Surrogate-model predictions

ML-estimated r2SCAN+rVV10 run on P63/mmc AuSn(10-10) on P63/mmc Sr(10-10) finished: work of separation = 1.9 J/m²
ML-estimated r2SCAN+rVV10 run on Cu₃Au (111) on top of LaAlO₃ (101̄4) (rhombohedral perovskite structure) (remark: this method failed a lab check: a work of adhesion's change between two substrates) finished: work of separation = 1.1 J/m²
ML-estimated r2SCAN+rVV10 run on orthorhombic Nb₃B₄ (101) on top of tetragonal TaAs (001) finished: work of separation = 5 J/m²
ML-estimated r2SCAN+rVV10 run on orthorhombic ZrGeTe₄ (010) on top of orthorhombic K₂PtS₂ (011) finished: work of separation = 0.2 J/m²
ML-estimated r2SCAN+rVV10 run on monoclinic Cu₆Sn₅ (001) on top of tetragonal YSi₂ (001) finished: work of separation = 1.9 J/m²
ML-estimated r2SCAN+rVV10 run on orthorhombic AlInN₂ (010) [wurtzite (10-10)] on top of trigonal SrZn₂As₂ (101̄1) finished: work of separation = 1.3 J/m²
ML-estimated r2SCAN+rVV10 run on R-3m RbNdSe2(10-14) on R-3m B6As(10-11) finished: work of separation = 1 J/m²
ML-estimated r2SCAN+rVV10 run on cubic TmAu (110) on top of orthorhombic Si₂N₂O (010) (remark: this method failed a lab check: work of separation) finished: work of separation = 2.8 J/m²